{"compound": "S14H32MgN10O16", "space_group": "P-1, triclinic", "method": "ML-r2SCAN+rVV10", "enthalpy of formation [eV atom⁻¹]": -0.67}
{"compound": "AlGaNiPd8", "space_group": "P-6m2, hexagonal", "method": "ML-r2SCAN+rVV10", "enthalpy of formation [eV atom⁻¹]": -0.35}
{"compound": "PtWTe2", "space_group": "P3m1, trigonal", "method": "ML-r2SCAN+rVV10", "enthalpy of formation [eV atom⁻¹]": -0.09}
{"compound": "FeNi5Ir6", "space_group": "P2/m", "method": "ML-r2SCAN", "enthalpy of formation [eV atom⁻¹]": -0.01}
{"compound": "Y3Ni2Mn4", "space_group": "P-6, hexagonal", "method": "ML-r2SCAN", "enthalpy of formation [eV atom⁻¹]": -0.15}
{"compound": "YVRh2Sb2", "space_group": "Pmn21, orthorhombic", "method": "ML-r2SCAN", "enthalpy of formation [eV atom⁻¹]": -0.83}
{"compound": "Cu4Rh", "space_group": "I4/m, tetragonal", "method": "ML-r2SCAN", "enthalpy of formation [eV atom⁻¹]": 0.01}
{"compound": "BaPd6Ag6", "space_group": "Immm, orthorhombic", "method": "ML-r2SCAN", "enthalpy of formation [eV atom⁻¹]": -0.18}